Machine-learning estimates, not calculations

## InP (indium phosphide), Re_In–Hf_In pair
estimated HSE06 results
binding energy (positive if they attract) (Hf_In(+1) + Re_In(+2) → Hf_In–Re_In(+3)): -0.53 eV

## AlN (aluminum nitride), Al_i–Mn_Al pair
ML-predicted HSE06 results
binding energy (positive if they attract) (Fermi level at mid-gap): 3.21 eV

## C in Fd-3m, Mg on C's site next to interstitial N
surrogate HSE06 results
binding energy (positive if they attract) (Mg_C(-2) + N_i(0) → Mg_C–N_i(-2)): 1.37 eV

## Si, Cl_i–Bi_Si pair
estimated HSE06 results
binding energy (positive if they attract) (Bi_Si(+1) + Cl_i(+1) → Bi_Si–Cl_i(+2)): -0.37 eV

## monoclinic HfO2 in P21/c, vacancy of Hf next to a vacancy of Hf
ML-estimated HSE06 results
binding energy (positive if they attract) (v_Hf(-1) + v_Hf(-1) → v_Hf–v_Hf(-2)): 1.62 eV

## β-Ga2O3 in C2/m, Nb on Ga's site next to interstitial Cl
ML-predicted HSE06 results
binding energy (positive if they attract) (Nb_Ga(+1) + Cl_i(0) → Nb_Ga–Cl_i(+1)): 0.62 eV

## 2H-WSe2, Ta_W–La_W pair
ML-HSE06 results
binding energy (positive if they attract) (La_W(-1) + Ta_W(-1) → La_W–Ta_W(-2)): -0.38 eV

## Si2N2O in Cmc21, Al on Si's site next to interstitial F
estimated HSE06 results
binding energy (positive if they attract) (Al_Si(-1) + F_i(0) → Al_Si–F_i(-1)): 0.54 eV

## ordered Hf0.5Zr0.5O2 in Pc, Cr_i–Sr_Hf pair, an ordered alloy
ML-predicted HSE06 results
binding energy (positive if they attract) (Sr_Hf(-2) + Cr_i(-1) → Sr_Hf–Cr_i(-3)): 0.06 eV

## 4H-SiC in P6_3mc, N_i–Cu_Si pair
surrogate HSE06 results
binding energy (positive if they attract) (Cu_Si(-1) + N_i(0) → Cu_Si–N_i(-1)): 1.84 eV

## GaN (gallium nitride), O_i–Hf_Ga pair
estimated HSE06 results
binding energy (positive if they attract) (Hf_Ga(+1) + O_i(-2) → Hf_Ga–O_i(-1)): 1.67 eV

## rutile TiO2 in P42/mnm, Al on Ti's site next to Si on O's site
ML-HSE06 results
binding energy (positive if they attract) (Al_Ti(-1) + Si_O(+4) → Al_Ti–Si_O(+3)): 1.02 eV

## 2H-MoS2, F_i–Ti_Mo pair
ML-predicted HSE06 results
binding energy (positive if they attract) (between neutral defects): 0.4 eV

## MgO (magnesium oxide), V_O–V_Mg pair
surrogate HSE06 results
binding energy (positive if they attract) (between neutral defects): 7.04 eV

## InGaZnO4 in P2/m, Zn on O's site next to interstitial Na, an ordered alloy
estimated HSE06 results
binding energy (positive if they attract) (Fermi level at mid-gap): -0.49 eV

## monoclinic ZrO2, P_Zr–Al_Zr pair
ML-HSE06 results
binding energy (positive if they attract) (Al_Zr(-1) + P_Zr(-3) → Al_Zr–P_Zr(-4)): 0 eV

## zinc-blende GaAs in F-43m, Cl on As's site next to interstitial O
estimated HSE06 results
binding energy (positive if they attract) (between neutral defects): 0.54 eV

## 2H-WS2 in P63/mmc, In on W's site next to interstitial Be
ML-HSE06 results
binding energy (positive if they attract) (Fermi level at the conduction band's bottom): 0.83 eV

## rhombohedral LaAlO3, Ti_Al–B_La pair
estimated HSE06 results
binding energy (positive if they attract) (Fermi level at the valence band's top): 0.07 eV

## cubic BAs, Ta_B–Na_B pair
ML-HSE06 results
binding energy (positive if they attract) (Na_B(-1) + Ta_B(+2) → Na_B–Ta_B(+1)): 1.21 eV

## cubic Y2O3 in Ia-3, V_O–Be_Y pair
ML-predicted HSE06 results
binding energy (positive if they attract) (Be_Y(-1) + v_O(0) → Be_Y–v_O(-1)): 0.46 eV

## theta-Al2O3, Li_Al–Li_Al pair
ML-estimated HSE06 results
binding energy (positive if they attract) (Li_Al(-2) + Li_Al(-1) → Li_Al–Li_Al(-3)): -0.43 eV

## Cu2O in Pn-3m, B on Cu's site next to Zn on Cu's site
estimated HSE06 results
binding energy (positive if they attract) (B_Cu(+1) + Zn_Cu(+1) → B_Cu–Zn_Cu(+2)): -0.23 eV

## ceria (CeO2), Ti_Ce–Te_O pair
ML-HSE06 results
binding energy (positive if they attract) (Te_O(+6) + Ti_Ce(+2) → Te_O–Ti_Ce(+8)): 1.45 eV

## zinc-blende SiGe in F-43m, Pt on Si's site next to interstitial Ge, an ordered alloy
surrogate HSE06 results
binding energy (positive if they attract) (Pt_Si(0) + Ge_i(0) → Pt_Si–Ge_i(0)): 1.4 eV

## α-CaF2, Na_Ca–Cl_F pair
estimated HSE06 results
binding energy (positive if they attract) (Cl_F(+1) + Na_Ca(0) → Cl_F–Na_Ca(+1)): 1.71 eV

## wurtzite BeO in P6_3mc, Mg_Be–Li_Be pair
estimated HSE06 results
binding energy (positive if they attract) (Li_Be(-1) + Mg_Be(-2) → Li_Be–Mg_Be(-3)): -0.9 eV

## h-BN in P63/mmc, Mg on B's site next to interstitial Cl
surrogate HSE06 results
binding energy (positive if they attract) (Mg_B(-1) + Cl_i(-1) → Mg_B–Cl_i(-2)): 0.54 eV

## Ge, complex formed by a hydrogen interstitial and vanadium on a lattice site
estimated HSE06 results
binding energy (positive if they attract) (between neutral defects): 1.81 eV

## quartz (SiO2) in P3_221, Zr_Si–P_O pair
ML-estimated HSE06 results
binding energy (positive if they attract) (P_O(+3) + Zr_Si(0) → P_O–Zr_Si(+3)): 2.52 eV

## zinc-blende AlAs in F-43m, Si on Al's site next to Sn on Al's site
ML-HSE06 results
binding energy (positive if they attract) (Si_Al(+1) + Sn_Al(+1) + 2 e⁻ → Si_Al–Sn_Al(0)): -0.15 eV

## A-type La2O3, K_i–V_O pair
estimated HSE06 results
binding energy (positive if they attract) (v_O(-2) + K_i(+1) → v_O–K_i(-1)): 0.92 eV